Values estimated by a neural network for materials that may not exist:

| formula | symmetry | case | theory | result |
|---|---|---|---|---|
| Ca2NiPt2 | Immm | (110) surface | ML-RPBE | N adsorption energy (RPBE) 0.2 eV |
| monoclinic Sc₈SnTe₁₁As₂ | No. 11 | (0 0 1) facet | ML-RPBE | O adsorption energy (RPBE) 0.2 eV |
| orthorhombic ordered Sb₂Te₁.₅S₁.₅ | No. 26 | (0 1 0) facet | ML-RPBE | RPBE-calculated adsorption energy E_ads for CO 0.0 eV |
| monoclinic lithium titanium vanadium selenide LiTiVSe₄ | No. 8 | (0 1 0) facet | ML-r²SCAN | E_ads of CO (r2SCAN) -0.8 eV |
| ZnGeO3 | Pbca | (012) surface | ML-RPBE | H adsorption energy (RPBE) 0.3 eV |
| orthorhombic hafnium magnesium arsenide HfMg₂As | No. 59 | (0 0 1) facet | an ML model of the study of adsorption in HSE06 (starting from r2SCAN's structures) | energy of adsorption of CO from the Heyd–Scuseria–Ernzerhof (HSE06) functional -1.0 eV |
| Cr3Mn4Ge2 | P-3m1 | (01-13) surface | ML-r²SCAN | r²SCAN adsorption energy of O -1.7 eV |
| Au | Fm-3m | (111) surface | ML-RPBE | RPBE-calculated adsorption energy E_ads for COOH 0.3 eV |